# Learned estimates of DFT results for possibly hypothetical materials (not calculations)

We ran ML-DD-RSH-CAM on Mg replacing Br (MgBr) in orthorhombic Br1 O4 Y3 [Cmcm, no. 63] (remark: further charges may be stable) and found that its trap depth Ec − Et (0/+) is 2.34 eV.
When Sm3MnInS7 [P63] is calculated with ML-r²SCAN and HSE06, the thin-film piezo coefficient e31f (max.) is 0.56 C/m².